Estimated by a model fitted to DFT

formula & symmetry & case & functional & remark & result \\
\hline
C & Fd-3m & Bi on C's site next to a vacancy of C & surrogate HSE06 & shallow levels aren't counted & (0/1−) thermodynamic transition level above the valence band edge 2.5 eV \\
2H-MoS2 & - & Va_S–Co_i & ML-HSE06 & - & binding energy of the complex (energy cost of separating the pair) for Va_S¹⁻ + Co_i¹⁺ → (Va_S-Co_i)⁰ 1.21 eV \\
beta-Ga2O3 & C2/m & interstitial H next to interstitial Li & estimated HSE06 & - & binding energy of the complex (energy cost of separating the pair) for E_F = E_v + E_g/2 -0.23 eV \\
cubic BAs & #216 & In_B–As_i & ML-predicted HSE06 & shallow levels aren't counted & (1+/0) thermodynamic transition level below the conduction band edge 1.13 eV \\
InGaZnO4 & #10 & Al_Ga–P_Ga, ordered arrangement of the alloy atoms & surrogate HSE06 & - & binding energy of the complex (energy cost of separating the pair) for neutral pair from neutral constituents 0.06 eV \\
cubic Sc2O3 & #206 & Re_Sc–Zr_Sc & estimated HSE06 & shallow levels aren't counted & (0/1−) thermodynamic transition level below the conduction band edge 0.68 eV \\
zinc-blende SiGe & F-43m & Al on Si's site next to interstitial O, an ordered alloy & ML-estimated HSE06 & - & binding energy of the complex (energy cost of separating the pair) for Al_Si¹⁻ + O_i⁰ → (Al_Si-O_i)¹⁻ 0.17 eV \\
diamond cubic Si & - & Y_Si–Co_i & surrogate HSE06 & - & binding energy of the complex (energy cost of separating the pair) for neutral pair from neutral constituents 1.46 eV \\